Neural-network predictions (not first-principles results):

We ran ML-r2SCAN with HSE06 band edges on Sc replacing Hf in Er2HfS5 (space group Pnma, #62) (in the growth that favours it most) (remark: further charges may be stable) and found that its formation energy with Fermi level in mid gap is 0.17 eV.

When indium monoselenide (0001) (P-6m2) covered by orthorhombic NdRhO3(011) is calculated with ML-r2SCAN+rVV10 with HSE06 band edges (remark: 4f levels left out), the valence offset (film less substrate) is 0.26 eV.